Q: What does ML-r2SCAN give for a neutral vacant N site in filled Re3B-type V3PN (μ_N at the N-rich limit)?
A: The energy of formation is 2.35 eV.

Task: estimate the ML-HSE06+D3 result for HgIn2Se3 in P3m1.
Answer: predicted band-gap energy 0.54 eV

Q: What does ML-r2SCAN give for PuSb6Te3As4 in Fm-3m?
A: The intrinsic resistivity at 300 K is 108 μΩ cm.

Q: What does ML-r2SCAN with HSE06 band edges give for C at the N position in Sr2GeSiN4 in I-4 (remark: further charges may be stable)?
A: The transition level ε(0/-) measured from the VBM is 1.74 eV.